TaO2(100)/NiBr2(0001) contact by ML-r2SCAN+rVV10 with HSE06 band edges (remark: this method failed a lab check) → n-type Schottky barrier height 1.06 eV
cubic N5Pt5Sn2Zn2 (F-43m) by ML-DFT (r2SCAN) → electrical resistivity at 300 K 78 μΩ cm
amorphous Ta39Ti36Ge21Nb4 oxide by ML-r2SCAN+rVV10 (remark: a learned potential made the glass) → mass density 5.56 g/cc
tetragonal BeMg7O28P8 (I4/mmm) by ML-DFT (r2SCAN) → static k value 6.6
triclinic BeP2Sb2Sn2Zn (P1), V(Sn) by ML-hybrid DFT (HSE06) (remark: further charges may be stable) → ε(+/0) − E_v 0.01 eV
triclinic Al4Cu3Ni8Si2Sn2 (P1) by ML-DFT (r2SCAN) → shear modulus 70 GPa
crystalline Mo3HfN4 on Al2O3 by ML-DFT (r2SCAN) (remark: a learned potential made the glass) → work of separation with slabs frozen at the interface geometry 1.67 J m⁻²
Suzuki-type Cl8Li6V by ML-r2SCAN+U+rVV10 and HSE06 → static k value 9.0
glassy In53Si47 by ML-r2SCAN with HSE06's shift (remark: a learned potential made the glass; this method failed a lab check) → predicted E_g (Tauc) 0.70 eV
glassy Sb28Se5Si13Te54 by ML-r2SCAN+D3 (remark: a learned potential made the glass) → predicted band gap excluding tail states 1.20 eV
rhombohedral Bi2Ca4S7 (R-3m) by ML-hybrid DFT (HSE06) → predicted bandgap 1.74 eV
Pb2OClF(111)/NiO(100) heterointerface by ML-r2SCAN+rVV10 with HSE06 band edges → barrier height for holes going from Pb2OClF to NiO -0.73 eV